formula & space group & case & functional & result \\
\hline
KLi7As7PO24 & Amm2 & - & ML-r2SCAN shifted to the HSE06 gap & long-wavelength birefringence 0.0220 \\
Al$_2$Cu$_2$Sm & #139 & - & ML-r²SCAN & B/G 2.06 \\
Al$_3$TiN$_4$ (aluminum titanium nitride) & Pm$\bar{3}$m & neutral N monovacancy, N-rich & ML-r²SCAN & formation energy without structural relaxation 4.56 eV \\
Rb2AuAs2 & Cmcm & - & ML-r2SCAN+rVV10 and r2SCAN & wavenumber ν̃ of the most intense IR line 184 1/cm \\
Li8La2PdSe10 & Immm & - & ML-r²SCAN & bulk modulus under hydrostatic loading 43 GPa \\
Be2HfF8 & Pbam & - & ML-HSE06 & estimated E$_g$^dir 9.28 eV \\
Li2Cd2Ni3O8 & C2/c & - & ML-r²SCAN & energy gain of the FM state over the most stable alternative spin configuration -2 meV per magnetic atom \\
CrNi$_3$Ga$_2$ intermetallic & C2/m & - & ML-r²SCAN & spin polarisation P(E$_F$) 11 % \\
TlTaSe$_3$ (thallium tantalum selenide) & C2/c & - & ML-r2SCAN+rVV10 & energy separation to the next conduction band 0.08 eV \\
YV3O9 & Cm & - & ML-r²SCAN & IR intensity of the most intense mode 3945 km/mol \\
Li8Bi2TiO10 & C2/m & - & ML-r²SCAN & Debye temperature θ$_D$ from the average phonon frequency 632 K \\
ScCrMn$_2$N$_6$ (scandium chromium manganese nitride) & P$\bar{1}$ & - & ML-r2SCAN+U & Θ$_D$ 661 K \\
Nb$_{14}$VIn intermetallic & P4/mmm & - & ML-r²SCAN & E-modulus 105 GPa \\
terbium disilicate & I$\bar{4}$ & - & ML-r²SCAN & valence-band hole effective mass within the ab plane 7.1 mₑ \\
Ba$_3$As$_2$O$_8$(0001) (R$\bar{3}$m)/GaAs(111)B (F$\bar{4}$3m) & - & - & ML-r2SCAN+rVV10 & shortest nearest-neighbour distance across the interface 1.92 Å \\
CaRhAu intermetallic & Pnma & - & ML-r²SCAN & width of the hyperbolic frequency range 0.000 eV \\